ML-r2SCAN predicts that Mn<sub>13</sub>Fe<sub>13</sub>Ni<sub>2</sub>Pt<sub>2</sub> [No. 123] has a G-modulus of 71 GPa.
ML-HSE06, on the structure from r²SCAN+U predicts that Ca<sub>4</sub>Sc<sub>3</sub>V<sub>3</sub>RhO<sub>16</sub> [No. 2] has an ε<sub>∞</sub> of 5.09.
ML-r2SCAN gives the (0 1 0) facet of Zn<sub>2</sub>GaSnI<sub>3</sub> [No. 25] a specific surface energy of 0.17 J/m².
ML-r²SCAN, quasi-harmonic to first order predicts that Ca<sub>24</sub>In<sub>7</sub>Ga<sub>2</sub>Sn<sub>14</sub>Pd [No. 5] has an average linear CTE at room temperature (r2SCAN) of 15.9 ×10⁻⁶ K⁻¹.
ML-r²SCAN with HSE06 band edges gives antisite silicon on the selenium sublattice (Si<sub>Se</sub>) in Ag<sub>2</sub>BeSiSe<sub>4</sub> [No. 82] (remark: further charges may be stable) an acceptor level (0/1−) above E<sub>v</sub> of 1.30 eV.
ML-r2SCAN gives Nb<sub>7</sub>In<sub>7</sub>Si<sub>7</sub>NiB<sub>8</sub> [No. 4] (remark: without LO-TO splitting) a highest-frequency Γ mode without LO–TO splitting of 754 cm⁻¹.
ML-HSE06 predicts that a magnesium atom occupying a gallium lattice site (Mg<sub>Ga</sub>) in GaAlO<sub>3</sub> [No. 155] (remark: further charges may be stable) has an acceptor level (0/1−) above E<sub>v</sub> of 0.69 eV.
ML-r²SCAN+rVV10 predicts that MgMoF8 [P21212] has a hole effective mass m<sub>h</sub>* of 20.1 mₑ.
ML-r2SCAN predicts that In<sub>5</sub>ZnGa<sub>8</sub> [No. 82] has a formation energy of 0.09 eV atom⁻¹.
ML-r²SCAN+rVV10 predicts that the (10-10) facet of NaSrBeBiCl<sub>8</sub> [No. 143] has a specific surface energy of 0.25 J/m².
ML-r²SCAN with HSE06 band edges gives hydrogen in an interstitial position (H<sub>i</sub>) in zinc-blende InN (remark: further charges may be stable) a donor level (1+/0) above E<sub>v</sub> of 0.49 eV.
ML-HSE06 gives P<sub>3</sub>RhO<sub>9</sub> [No. 9] a formation energy of -1.93 eV atom⁻¹.
ML-r²SCAN+rVV10 predicts that Hf(0001) on ZnGa2O4(001) (spinel structure) (remark: this method failed a lab check) has a reversible work per unit area to separate the interface into two free surfaces of 2.99 J/m².
ML-r2SCAN gives Ni<sub>2</sub>PdMg [No. 139] an estimated energy gap of 0.00 eV.
ML-PBEsol predicts that HfMgSnO<sub>4</sub> [No. 147] has a bulk modulus B of 38.7 GPa.
ML-r²SCAN with HSE06 band edges predicts that the AlGaN<sub>2</sub>(10-10)–Ta<sub>5</sub>Si<sub>3</sub> interface (remark: this method failed a lab check) has an electron barrier height of 1.66 eV.
ML-r²SCAN+rVV10 gives a-Si–Mg–Ge–O (27 at.% Si, 5.3 at.% Mg, 2.8 at.% Ge and 64.9 at.% O) (remark: a learned potential made the glass) a mass density of 2.49 g cm⁻³.
an ML model of a learned potential predicts that amorphous Ge79Ta13Mg8 oxide has a mass density of 3.83 g cm⁻³.
ML-r2SCAN gives amorphous Y67Ca33 (remark: a learned potential made the glass) a formation energy E<sub>f</sub> of 0.12 eV atom⁻¹.
ML-r²SCAN+rVV10 predicts that the Ag(110) [Fm-3m]/IrO<sub>2</sub>(110) [P4<sub>2</sub>/mnm] interface (remark: this method failed a lab check) has a work per unit area to separate the interface into two free surfaces of 1.83 J/m².
ML-r²SCAN+rVV10 predicts that Pb7Sb2F20 [Imm2] has an ε(0) of 30.3.
ML-r2SCAN gives the (1 0 0) facet of Fe<sub>3</sub>Ga<sub>4</sub> [No. 12] an electron work function of 4.34 eV.
ML-r2SCAN gives ordered Ta<sub>0.5</sub>Nb<sub>0.5</sub>GaO<sub>4</sub> [No. 88] an estimated energy gap of 3.27 eV.
ML-r²SCAN+rVV10 with HSE06 band edges predicts that P21/m ZrTe3(001) on R-3m Bi2Te2Se(0001) (remark: this method failed a lab check) has an electron barrier height of -0.16 eV.
ML-r²SCAN+rVV10 with HSE06 band edges gives 1L PtTe<sub>2</sub> contacted by Zn(10-10) (remark: this method failed a lab check) an electron barrier height of 0.70 eV.
ML-PBEsol predicts that the (1 1 0) facet of AuSi [No. 63] has a specific surface energy of 0.67 J/m².
ML-r²SCAN+rVV10 gives a-SiB<sub>0.333</sub>C<sub>0.259</sub>N<sub>0.259</sub> (2.808 g/cc) (remark: a learned potential made the glass) a Young's modulus (Y) of 205 GPa.
ML-GW (G0W0 from r²SCAN) predicts that BaHfAs<sub>2</sub> [No. 129] has an estimated energy gap of 0.80 eV.
ML-r2SCAN predicts that a-Al–La–K–O (28.3 at.% Al, 10.2 at.% La, 2.5 at.% K and 59 at.% O) (remark: a learned potential made the glass) has a static relative permittivity of 12.3.
ML-r²SCAN+rVV10 predicts that amorphous Al74Ba21Si5 oxide (remark: a learned potential made the glass) has a formation energy E<sub>f</sub> of -3.25 eV atom⁻¹.
ML-HSE06 predicts that KTbP<sub>4</sub>O<sub>12</sub> [No. 4] (remark: 4f levels left out) has an estimated energy gap of 7.55 eV.
ML-r²SCAN with HSE06 band edges predicts that the Ge(110)–GdB<sub>2</sub> interface (remark: this method failed a lab check; 4f levels left out) has an electron barrier height of 0.53 eV.